Machine-learning estimates, not calculations

Lu(101̄1) [P6₃/mmc] with a Dy(0001) [P6₃/mmc] overlayer
functional: ML-predicted r²SCAN+rVV10
work of separation: 2.4 J/m²

InF₃(0001) [R3̄c] with a Ti₃AlC(111) [Pm3̄m] overlayer
functional: ML-predicted r²SCAN+rVV10
remark: this method failed a lab check: work of separation
work of separation: 3.2 J/m²

Li₃Sb(111) [Fm3̄m] with a CoF₂(100) [P4₂/mnm] overlayer
functional: ML-predicted r²SCAN+rVV10
work of separation: 1.1 J/m²

CuAlO₂(011̄2) [R3̄m] with a HfB₂(101̄1) [P6/mmm] overlayer
functional: ML-predicted r²SCAN+rVV10
remark: this method failed a lab check: work of separation
work of separation: 1.5 J/m²